Surrogate-model predictions:

With ML-DFT-PBEsol, we obtain for the Zr2Al5Ge (010) surface (space group Cmmm, orthorhombic) a surface formation energy of 1.63 J m-2.

With ML-r2SCAN+rVV10, we obtain for the Sc2Au3P4 (106) surface (space group P4/mmm, tetragonal) a surface formation energy of 0.76 J m-2.